Estimated by a model fitted to DFT

With ML-HSE06, we obtain for a complex of I substituting for S and Mn in place of one Mo atom in bulk 2H-MoS2 (remark: shallow levels aren't counted) a position of the +1/0 level above the VBM of 0.31 eV.
With estimated HSE06, we obtain for N at an O site paired with a missing O atom in monoclinic HfO2 a binding energy for N_O(+2) + v_O(+2) → N_O–v_O(+4) of -0.38 eV.
Calculations on a nearest-neighbor pair of a Na interstitial and an As_C substitution in 4H-SiC (P63mc) with surrogate HSE06 yield a pair binding energy (As_C(+1) + Na_i(+1) + 2 e⁻ → As_C–Na_i(0)) of 0.06 eV.
With ML-HSE06, we obtain for a single Mo atom replacing Sn with C substituting for O as its nearest neighbour in rutile SnO2 a neutral-state association energy of 2.28 eV.
Calculations on Si on Ga's site next to a vacancy of N in hexagonal GaN with estimated HSE06 yield an energy released by the reaction Si_Ga(+1) + v_N(-1) → Si_Ga–v_N(0) of 0.29 eV.
With estimated HSE06, we obtain for Cl on O's site next to Si on O's site in β-Ga2O3 (remark: shallow levels aren't counted) a position of the +1/-1 level above the VBM of 3.25 eV.
With surrogate HSE06, we obtain for P on O's site next to P on Zr's site in monoclinic ZrO2 a binding energy for E_F pinned at mid-gap of 2.04 eV.